Estimates, from a fitted model

Table. ML-estimated formation enthalpy [eV/atom].
RbCoO2 is -1.47
TaPd5 is -0.36
TiGaRh2 is -0.88
Ni2ReGe is -0.16
Lu2Se3 is -2.02
Cs2KGdCl6 is -2.48
Cu3AuSe2 is -0.16
GePd3 is -0.49